Estimates from a network trained on simulations for real and hypothetical materials (not calculations):

| Formula | Symmetry | System | Functional | E_surf [J/m2] |
|---|---|---|---|---|
| TiHoB | I4/mmm | (001) facet | ML-DFT (r2SCAN) | 0.79 |